## Mg2TiPt3Ge4 (space group P-4m2)
ML-DFT-HSE06 results
predicted Eg: 0.00 eV

## Tb2ZrGe2Mo2O15 (space group P-1)
ML-DFT-HSE06 results
remark: 4f levels left out
predicted Eg: 4.24 eV

## AuCa2Zn (space group No. 40)
ML-DFT-HSE06 results
predicted Eg: 0.00 eV

## GeO8S2 (space group No. 15)
ML-DFT-HSE06 results
predicted Eg: 6.08 eV

## Ga2Ni3O8Sn (space group No. 10)
ML-DFT-HSE06 results
predicted Eg: 2.94 eV

## Al11AsN24Tb12 (space group No. 6)
ML-GW (G₀W₀@r²SCAN) results
remark: 4f levels left out
predicted Eg: 2.53 eV

## CdIn2SnP4 (space group I-42m)
ML-DFT-HSE06 results
predicted Eg: 1.31 eV

## RbLiCN2 (space group P4/nmm)
ML-DFT-HSE06 results
predicted Eg: 4.55 eV